We used a machine-learned model to estimate what the named method would give for every value below; these are not calculations or measurements. Some random noise has been added.

Evaluating the work of separation after relaxation for the Rh(001)/fluorite-structured ThO$_2$(111) boundary decorated with 0.40 ML of Ti (remark: not checked against measurements) with estimated r²SCAN gives about 1.31 J/m^2.
According to estimated HSE06, the total cluster binding energy for the N2SnV complex in diamond cubic silicon (Fd-3m, cubic) (remark: all defects neutral) equals 5.6 eV.
Within estimated HSE06, the attachment energy (one extra neutral interstitial joining a neutral cluster, positive if bound) for silicon containing a single Ta interstitial attached to a vacant site bordered by three In in substitutional positions comes to 1.23 eV.
As for the Ag_i defect at the WSi$_2$/Ge(110) interface (remark: an idealized interface), the dopant segregation energy (positive if the dopant prefers the semiconductor interior to every interface site) with estimated r²SCAN comes out at -1.86 eV.
